NbO(AsO4) in Cc, (010) surface | ML-r²SCAN+rVV10 | γ_surf 1.2 J/m²
Lu₃Si₃Ge₃N₁₁ in Pmmn | ML-hybrid DFT (HSE06) | high-frequency dielectric constant 4.9
BaY₂MnHPO₂F₂ in R3m, (11-20) slab | ML-DFT (r2SCAN) | E_vac − E_VBM 3.3 eV
Y₃Ga₅Te₂Se₁₄ in Pm, Ga-on-Se antisite defect (GaSe) | ML-DD-RSH-CAM (remark: further charges may be stable) | (0/-1) CTL above the VBM 1.3 eV
Zn0.5625Cd0.4375Se/In0.3125Al0.6875As0.875Sb0.125 on Zn0.375Cd0.625Se(001) | ML-HSE06 + SOC (remark: this method failed a lab check) | valence-band offset (first layer minus the second layer) -0.7 eV
Ti₂AlC in P4/nmm | ML-DFT (r2SCAN) | electrical resistivity at 300 K 21 μΩ-cm
BiScO₃/PbTiO₃ heterojunction, coherently strained to (001)-oriented PrScO₃ | an ML model of a dielectric-dependent hybrid + SOC (remark: this method failed a lab check) | conduction-band offset (second layer minus the first layer) -0.8 eV
Mg₃ScGaPd₄Au₅ in R3m | ML-DFT (r2SCAN) | plasma frequency ωp 5.7 eV
trigonal SiO₂(10-10)/orthorhombic GeS(001) heterojunction | ML-r²SCAN+rVV10 with HSE06 band edges | valence-band offset (film minus the substrate) -3.8 eV
monolayer GaSe on AuIn2(111) | ML-r²SCAN+rVV10 with HSE06 band edges (remark: this method failed a lab check) | n-type SBH 0.8 eV
GaSe in P-6m2, Bi on Se's site, in the growth that favours it most | ML-r²SCAN+rVV10 with HSE06 band edges (remark: further charges may be stable) | E_form (EF at midgap) 0.8 eV
As2S3 in P-1, Ge on As's site | an ML model of the study of a defect (r²SCAN+rVV10, against HSE06's band edges) (remark: further charges may be stable) | defect formation energy E_f (EF at midgap, most favorable chemical potentials) 0.8 eV
LiRhP₂O₇ in P2₁ | ML-r²SCAN0 | low-frequency dielectric constant 6.0
InP/Mg₀.₈₁₂₅Zn₀.₁₈₇₅Se heterojunction, coherently strained to (110)-oriented AlAs₀.₄₃₇₅Sb₀.₅₆₂₅ | ML-HSE06 + SOC (remark: this method failed a lab check) | conduction-band offset (second layer minus the first layer) 0.7 eV
cadmium phosphorus triselenide in C2/m, Se vacancy (VSe) | ML-r²SCAN+rVV10 with HSE06 band edges (remark: further charges may be stable) | (0/-1) CTL above the VBM 1.7 eV
melt-quenched amorphous aluminum silicon titanium zirconium oxide (Si/(Al+Si+Ti+Zr) = 0.26, Ti/(Al+Si+Ti+Zr) = 0.22, Zr/(Al+Si+Ti+Zr) = 0.15) | ML-DFT (r2SCAN) (remark: a learned potential made the glass) | dielectric constant κ (static) 11